MgAg₄Be₂ (R3̄m, rhombohedral) | ML-DFT (r2SCAN) | total solar absorptance of an opaque surface 19.7 %
MgZnCu4 (Immm) | ML-DFT (r2SCAN) | total solar absorptance of an opaque surface 19.2 %
Ba₂Mg₄NGe₃ (P4̄m2, tetragonal) | ML-DFT (r2SCAN) | total solar absorptance of an opaque surface 57.0 %
SiFe3Zn4 (Cmc21) | ML-DFT (r2SCAN) | total solar absorptance of an opaque surface 42.4 %
BaCoRhP2 (I-4m2) | ML-DFT (r2SCAN) | total solar absorptance of an opaque surface 52.3 %
Ti2IrC (P63/mmc) | ML-DFT (r2SCAN) | total solar absorptance of an opaque surface 42.7 %
MgNiRhAs₂ (I4̄m2, tetragonal) | ML-DFT (r2SCAN) | total solar absorptance of an opaque surface 43.8 %
La₄YAg₃Sb₈Au₃S (I4/mmm, tetragonal) | ML-DFT (r2SCAN) | total solar absorptance of an opaque surface 47.3 %
Ba3Mn8Al5CuPt6 (I4mm) | ML-DFT (r2SCAN) | total solar absorptance of an opaque surface 44.6 %
ScMgCaRh (P-3m1) | ML-DFT (r2SCAN) | total solar absorptance of an opaque surface 40.6 %
SrY₂InGe (P2₁/m, monoclinic) | ML-DFT (r2SCAN) | total solar absorptance of an opaque surface 51.6 %
La₄Ge₃ (I4̄3d, cubic) | ML-r²SCAN+rVV10 | total solar absorptance of an opaque surface 52.1 %